Output of a DFT surrogate for real and hypothetical materials (not calculations).

Q: What does ML-DFT (r2SCAN) give for the (100) surface of Sr2ZnSbN in P21/m?
A: The ionization potential is 2.52 eV.

Q: What does ML-DFT (r2SCAN) give for the a-SiO2/a-HfO2 interface with Nb–La oxide interlayer (cation ratio 50:50) (remark: a learned potential made the glass; this method failed a lab check; the HfO2 is largely crystalline)?
A: The threshold shift is -0.374 V.

Q: What does ML-DFT (r2SCAN) give for the interface between crystalline Cd3Os and amorphous ZrO2, interfacial oxygen 7 nm⁻² (remark: a learned potential made the glass; this method failed a lab check)?
A: The effective work function is 4.94 eV.

Q: What does ML-r2SCAN+D3 give for non-crystalline Se-Ge-Te (12 at.% Ge and 11 at.% Te, balance Se) (remark: a learned potential made the glass)?
A: The formation energy is -0.01 eV/atom.